Predictions of a model fitted to DFT.

Calculations on Cu₃Au (111) on top of LiYF₄ (112) with ML-r2SCAN+rVV10 yield a film–substrate separation of 2.17 Å.